intermetallic BaPtBi (P2_13, No. 198) / ML-DFT (r2SCAN) / plasma frequency: 2.07 eV
intermetallic Y3GaAl6Sn4 (R-3m, No. 166) / ML-DFT (r2SCAN) / plasma frequency: 4.37 eV
Mg3MnSe4S16 (Cmme) / ML-r2SCAN+rVV10 / plasma frequency: 0.86 eV
Sr2Al3LaGe4 (strontium aluminum lanthanum germanide) (P-4m2, No. 115) / ML-DFT (r2SCAN) / plasma frequency: 4.06 eV